Surrogate-model predictions

hexagonal LiPd(101̄0)/tetragonal CdSnP₂(110) junction; ML-estimated r2SCAN+rVV10 (remark: this method failed a lab check: work of separation); work per unit area to separate the interface into two free surfaces 2.19 J m⁻²
hexagonal LiPd(0001)/fcc Au(100) junction; ML-estimated r2SCAN+rVV10; work per unit area to separate the interface into two free surfaces 2.84 J m⁻²
Fm-3m Ag(100) on Imma BaAg2(011); ML-estimated r2SCAN+rVV10; work per unit area to separate the interface into two free surfaces 1.49 J m⁻²
hexagonal Be(101̄1)/cubic LaMg₂(111) junction; ML-estimated r2SCAN+rVV10; work per unit area to separate the interface into two free surfaces 2.3 J m⁻²
Fe(110) on N-ended Ti₃AlN(111); ML-estimated r2SCAN+rVV10 (remark: this method has passed no lab check, and failed one on pairs that react); reversible work per unit area to separate the interface into two free surfaces 4.01 J m⁻²
P-6m2 WN(0001) on P63/mmc Sr(10-10); ML-estimated r2SCAN+rVV10; work per unit area to separate the interface into two free surfaces 4.22 J m⁻²
hexagonal Mg(101̄1)/defect chalcopyrite ZnAl₂Te₄(100) junction; ML-estimated r2SCAN+rVV10 (remark: this method failed a lab check: work of separation); work per unit area to separate the interface into two free surfaces 0.75 J m⁻²
Pbam Ru5Si3(100) on P4/mmm CuAu(110); ML-estimated r2SCAN+rVV10; work per unit area to separate the interface into two free surfaces 3.21 J m⁻²
cubic ZrIr₃(110)/hexagonal WC(101̄0) junction; ML-estimated r2SCAN+rVV10; work per unit area to separate the interface into two free surfaces 5.27 J m⁻²
tetragonal Pd₄S(001)/orthorhombic TcP₃(100) junction; ML-estimated r2SCAN+rVV10 (remark: this method failed a lab check: work of separation); work per unit area to separate the interface into two free surfaces 3.05 J m⁻²
hexagonal Ta₄AlC₃(0001)/bcc W(100) junction; ML-estimated r2SCAN+rVV10; work per unit area to separate the interface into two free surfaces 5.33 J m⁻²
cubic ScPd₃(111)/tetragonal BaHfN₂(001) junction; ML-estimated r2SCAN+rVV10 (remark: this method failed a lab check: work of separation); work per unit area to separate the interface into two free surfaces 1.2 J m⁻²
orthorhombic Pd₃Te₂(010)/tetragonal AlInP₂(100) [zincblende (110)] junction; ML-estimated r2SCAN+rVV10 (remark: this method failed a lab check: work of separation); work per unit area to separate the interface into two free surfaces 1.39 J m⁻²
bcc Li(110)/tetragonal LaCuOS(101) junction; ML-estimated r2SCAN+rVV10 (remark: this method failed a lab check: work of separation); work per unit area to separate the interface into two free surfaces 1.27 J m⁻²
L10 NbIr(100)/monoclinic Gd₃BiO₃(100) junction; ML-estimated r2SCAN+rVV10 (remark: this method failed a lab check: work of separation); work per unit area to separate the interface into two free surfaces 2.88 J m⁻²
R-3m CsICl2(11-20) on Cmm2 V2MoO8(010); ML-estimated r2SCAN+rVV10; work per unit area to separate the interface into two free surfaces 0.4 J m⁻²
trigonal Ni₂In₃(101̄0)/hexagonal Cr₂AlC(0001) junction; ML-estimated r2SCAN+rVV10; work per unit area to separate the interface into two free surfaces 3.54 J m⁻²
cubic FeCo(110)/monoclinic LaTaO₄(001) junction; ML-estimated r2SCAN+rVV10 (remark: this method failed a lab check: work of separation); work per unit area to separate the interface into two free surfaces 0.99 J m⁻²
hexagonal Ti(0001)/rhombohedral Ti₂O₃(0001) junction; ML-estimated r2SCAN+rVV10; work per unit area to separate the interface into two free surfaces 3.59 J m⁻²
I4/m Ti4O5(001) on P63/mmc Zn(0001); ML-estimated r2SCAN+rVV10; work per unit area to separate the interface into two free surfaces 1.33 J m⁻²
tetragonal CoSn₂(100)/cubic GaAs(110) junction; ML-estimated r2SCAN+rVV10 (remark: this method failed a lab check: work of separation); work per unit area to separate the interface into two free surfaces 0.82 J m⁻²
monoclinic TaTe₂(201̄)/tetragonal MoO₂(100) junction; ML-estimated r2SCAN+rVV10; work per unit area to separate the interface into two free surfaces 0.38 J m⁻²
fcc Au(100)/cubic AcH₂(110) junction; ML-estimated r2SCAN+rVV10; work per unit area to separate the interface into two free surfaces 1.99 J m⁻²
P-3m1 Sb2Te(0001) on I-4 Ni3P(110); ML-estimated r2SCAN+rVV10; work per unit area to separate the interface into two free surfaces 1.2 J m⁻²
tetragonal NbAs(001)/cubic ScAs(100) junction; ML-estimated r2SCAN+rVV10; work per unit area to separate the interface into two free surfaces 2.77 J m⁻²
Fm-3m Al(100) on I4/mmm Pt2Si(101); ML-estimated r2SCAN+rVV10; work per unit area to separate the interface into two free surfaces 2.93 J m⁻²
tetragonal MnPd(001)/rhombohedral Pt₂Te₃(0001) junction; ML-estimated r2SCAN+rVV10; work per unit area to separate the interface into two free surfaces 1.67 J m⁻²
rhombohedral Sb₂Te₃(0001)/hexagonal CdS(0001)A junction; ML-estimated r2SCAN+rVV10; work per unit area to separate the interface into two free surfaces 0.24 J m⁻²
hexagonal Ru₂B₃(101̄2)/orthorhombic IrSi(011) junction; ML-estimated r2SCAN+rVV10; work per unit area to separate the interface into two free surfaces 3.63 J m⁻²
hexagonal WC(101̄0)/orthorhombic antiperovskite Sr₃SiO(010) junction; ML-estimated r2SCAN+rVV10 (remark: this method failed a lab check: work of separation); work per unit area to separate the interface into two free surfaces 1.66 J m⁻²
rock-salt ThP(100)/cubic Ti₂C(100) junction; ML-estimated r2SCAN+rVV10; work per unit area to separate the interface into two free surfaces 2.25 J m⁻²
P63/mcm Zr5Si3(10-10) on P6/mmm YB2(10-11); ML-estimated r2SCAN+rVV10; work per unit area to separate the interface into two free surfaces 2.89 J m⁻²